Surrogate-model predictions (not first-principles results).

We ran ML-HSE06 + spin-orbit coupling on In0.6875Al0.1875Ga0.125P/GaAs0.9375Sb0.0625 on Ge(110) (remark: this method failed a lab check) and found that its electron barrier from the first layer into the second is -0.19 eV.
When MgHgBe2Se4 in I-42m, tetragonal is calculated with ML-HSE, the estimated band gap is 2.64 eV.
We ran ML-r²SCAN+U on Cr3Cd8CO10F14 in P-6 and found that its bulk modulus is 81 GPa.
We ran ML-r²SCAN on CaVO3F in P21/m (remark: without LO-TO splitting) and found that its top optical phonon is 947 cm⁻¹.
We ran ML-r²SCAN on (Sn0.84Si0.16)O2 glass (remark: a learned potential made the glass) and found that its static dielectric constant is 13.0.
We ran ML-r²SCAN+rVV10 on silver-germanium-antimony-tellurium glass (9 at.% Ag, 25 at.% Ge, 52 at.% Sb and 14 at.% Te) (remark: a learned potential made the glass) and found that its density is 6.21 g/cm³.
When a (100)-oriented surface of Zn3GaAs2 in P21/m, monoclinic is calculated with ML-RPBE, the adsorption energy of S by RPBE is -0.33 eV.
When the GaAs–a-Ta0.8Y0.2O2.3 interface is calculated with ML-r²SCAN with hybrid band edges (remark: a learned potential made the glass; this method failed a lab check), the electron barrier is 1.34 eV.
When a Li interstitial (Li_{i}) in Ba2GaGeN in P21/m, monoclinic (under the most favorable growth conditions for the defect) is calculated with ML-r²SCAN+rVV10 with HSE06 band edges (remark: further charges may be stable), the formation energy with Fermi level in mid gap is 0.77 eV.
When a (01-11)-oriented surface of Li3TmP2 in P-3m1, trigonal is calculated with ML-r²SCAN, the surface energy is 0.75 J/m².
When a N dopant on a Fe site (N_{Fe}) in CsFe2Te2 in Cmmm, orthorhombic is calculated with ML-r²SCAN with HSE06 band edges (remark: further charges may be stable), the transition level above valence band (0/-1) is 0.84 eV.
We ran ML-r²SCAN on In12AgPt2Se12 in I4/m and found that its estimated band gap is 0.00 eV.
We ran ML-r²SCAN on BaCu2O2 in I41/amd, tetragonal and found that its mean linear thermal expansion at 300 K is 10.6 ppm/K.
When a (110)-oriented surface of Sc11Ta4Bi3N5 in Pm-3m, cubic is calculated with ML-LDA, the work function is 3.37 eV.
When La3Nd2Sn4 in P21/c is calculated with ML-r²SCAN, the mean linear thermal expansion at 300 K is 11.6 ppm/K.
When Ti2VP3O14 in R-3, rhombohedral is calculated with ML-r²SCAN+U, the energy of formation is -2.69 eV per atom.